Within ML-r²SCAN+rVV10 with HSE06 band edges, P42/nmc HfO2(100) on Fm-3m RbCl(100) is found to have a valence-band edge of the film above that of the substrate of 0.8 eV.